compound & functional & remark & formation energy E$_f$ [eV atom⁻¹] \\
\hline
glassy Te$_{19.8}$Nb$_{11.6}$O$_{68.6}$ & ML-r2SCAN+rVV10 & a learned potential made the glass & -1.79 \\
amorphous Au73Nb13Si8Hf6 oxide & ML-r2SCAN+rVV10 & a learned potential made the glass & -1.50 \\
glassy Nb$_{15}$Ti$_{10.5}$B$_{4.5}$La$_{1.9}$O$_{68.1}$ & ML-r2SCAN+rVV10 & a learned potential made the glass & -2.99 \\
a-PbSi (atomic ratio Pb:Si = 89:11) & ML-r2SCAN+rVV10 & a learned potential made the glass & 0.04 \\
glassy La$_{33}$Sr$_{8.8}$O$_{58.2}$ & ML-r2SCAN+rVV10 & a learned potential made the glass & -3.50 \\
amorphous Si36Co31C16H17 at 2.402 g/cm³ & ML-r2SCAN+rVV10 & a learned potential made the glass & 0.10 \\
glassy MgC (atomic ratio Mg:C = 12:88, mass density 2.746 g cm⁻³) & ML-r2SCAN+rVV10 & a learned potential made the glass & 0.51 \\
amorphous Nb54Al41W5 oxide & ML-r2SCAN+rVV10 & a learned potential made the glass & -2.92 \\
glassy SiTeS (atomic ratio Si:Te:S = 11:50:39) & ML-r2SCAN+rVV10 & a learned potential made the glass & -0.13 \\
glassy GeSeS (atomic ratio Ge:Se:S = 34:29:37) & ML-r2SCAN+rVV10 & a learned potential made the glass & -0.24 \\
glassy Si–Mg–Zr–O–N (20 at.% Si, 18 at.% Mg, 2 at.% Zr, 56.5 at.% O and 3.6 at.% N) & ML-r2SCAN+rVV10 & a learned potential made the glass & -2.89 \\
glassy Ti$_{30.8}$Sr$_{3.8}$O$_{65.4}$ & ML-r2SCAN+rVV10 & a learned potential made the glass & -3.33 \\
glassy Si$_{19.1}$Al$_{9.3}$Ca$_6$Ga$_3$O$_{62.6}$ & ML-r2SCAN+rVV10 & a learned potential made the glass & -3.03 \\
amorphous Ge24Te18S39Se19 & ML-r2SCAN+rVV10 & a learned potential made the glass & -0.16 \\
amorphous Cr77Zr14W9 oxide & ML-r2SCAN+rVV10 & a learned potential made the glass & -2.30 \\
glassy Sn$_{22.8}$Mg$_{7.7}$Nb$_{4.6}$O$_{64.9}$ & ML-r2SCAN+rVV10 & a learned potential made the glass & -2.13 \\
amorphous Ge32Te39S29 & ML-r2SCAN+rVV10 & a learned potential made the glass & -0.09 \\
amorphous Si54Ag27B19 oxide & ML-r2SCAN+rVV10 & a learned potential made the glass & -2.45 \\
glassy GeSbTe (atomic ratio Ge:Sb:Te = 30:15:55) & ML-r2SCAN+rVV10 & a learned potential made the glass & 0.05 \\
glassy SiN:H (82 at.% Si, 6 at.% N and 12 at.% H, mass density 2.060 g cm⁻³) & ML-r2SCAN+rVV10 & a learned potential made the glass & 0.16 \\
glassy Si$_{25.2}$La$_{6.6}$Al$_{3.1}$O$_{65}$ & ML-r2SCAN+rVV10 & a learned potential made the glass & -3.15 \\
glassy Si$_{19.3}$Ti$_7$Hf$_7$O$_{66.7}$ & ML-r2SCAN+rVV10 & a learned potential made the glass & -3.18 \\
amorphous Hf53Fe39P8 & ML-DFT (r2SCAN) & a learned potential made the glass & -0.14 \\
glassy SiTeSe (atomic ratio Si:Te:Se = 4:34:62) & ML-r2SCAN+rVV10 & a learned potential made the glass & 0.04 \\